{"formula": "PbSnS2", "sg": "Pmc21", "case": "temp. 300 K", "xc": "ML-r²SCAN", "isotopically pure lattice thermal conductivity [W/(m K)]": 1.43}
{"formula": "Mn2OSe", "sg": "I-42d", "case": "at 300 K", "xc": "ML-r²SCAN", "isotopically pure lattice thermal conductivity [W/(m K)]": 5.7}
{"formula": "Ba4Se3O", "sg": "R3m", "xc": "ML-r²SCAN", "mean lattice thermal conductivity with one isotope of each element at 300 K by the Boltzmann equation in r2SCAN [W/(m K)]": 1.57}
{"formula": "Pb2(BO3)I", "sg": "P321", "case": "temp. 300 K", "xc": "ML-r²SCAN", "isotopically pure lattice thermal conductivity [W/(m K)]": 0.91}